Estimates from a network trained on simulations for possibly hypothetical materials.

melt-quenched amorphous Ga$_{74}$Ge$_{14}$Te$_{12}$
functional: ML-r²SCAN with HSE06's shift
remark: a learned potential made the glass; this method failed a lab check
estimated Tauc bandgap E$_{g}$: 0.70 eV

gallium orthovanadate (GaVO$_{4}$) [Cmcm], (100) surface
functional: ML-r²SCAN+U+rVV10
VBM depth below vacuum: 8.58 eV